Estimated by a model fitted to DFT

Within surrogate r²SCAN+rVV10, Pm-3m FeRh(100) on Cmm2 V2MoO8(010) (remark: this method failed a lab check: work of separation) is found to have a work of interfacial separation of 3.68 J/m^2.

rhombohedral Ni3Se2(10-11) grown on hexagonal YCuO2(11-22) was studied in surrogate r²SCAN+rVV10 (remark: this method failed a lab check: work of separation), where its work of interfacial separation equals 0.85 J/m^2.

D03 LaMg3(110) grown on TiO2(110) (P42/mnm) was studied in surrogate r²SCAN+rVV10 (remark: this method failed a lab check: work of separation), where its work of interfacial separation equals 2.09 J/m^2.

Within surrogate r²SCAN+rVV10, Pmmn Ag3Sn(001) on Fm-3m ScSe(100) is found to have a work of interfacial separation of 1.03 J/m^2.

Within surrogate r²SCAN+rVV10, cubic SrHg(100) grown on orthorhombic MgB4(101) (remark: this method failed a lab check: work of separation) is found to have a work of interfacial separation of 1.89 J/m^2.

Within surrogate r²SCAN+rVV10, cubic KNiF3(100) grown on cubic Ba2MgWO6(100) is found to have a work of interfacial separation of 2.14 J/m^2.

Within surrogate r²SCAN+rVV10, Bi(0001) on Y-ended YB2(11−21) (aluminium diboride structure) (remark: this method has passed no lab check, and failed one on pairs that react) is found to have a work of separation (WoS) of 1.29 J/m^2.

tetragonal Cu2CdSnS4(001) grown on orthorhombic BaTiO3(010) was studied in surrogate r²SCAN+rVV10, where its work of interfacial separation equals 0.56 J/m^2.

Within surrogate r²SCAN+rVV10, TiAl(101) on top of Ni2Si(101) (remark: this method has passed no lab check, and failed one on pairs that react) is found to have a work of separation (WoS) of 3.79 J/m^2.

Au(111) on top of polar orthorhombic hafnia-structured HfO2(110) was studied in surrogate r²SCAN+rVV10 (remark: this method failed a lab check: a work of adhesion's change between two substrates), where its work of separation (WoS) equals 1.03 J/m^2.

Within surrogate r²SCAN+rVV10, Fd-3m SrPd2(110) on Fm-3m ScSe(100) is found to have a work of interfacial separation of 1.73 J/m^2.

Within surrogate r²SCAN+rVV10, P63/mmc TiSe(10-10) on F-43m AlSb(110) (remark: this method failed a lab check: work of separation) is found to have a work of interfacial separation of 0.58 J/m^2.